# A fitted model's guesses for materials that may not exist (not calculations)

Calculations on a dilute Sc solute in Mn (space group I-43m, no. 217) with ML-r2SCAN yield a solution energy referenced to the solute's elemental chemical potential of -0.26 eV.

With ML-r2SCAN+rVV10, we obtain for a dilute Ni solute in C (space group P63/mmc) a solution energy referenced to the solute's elemental chemical potential of 5.54 eV.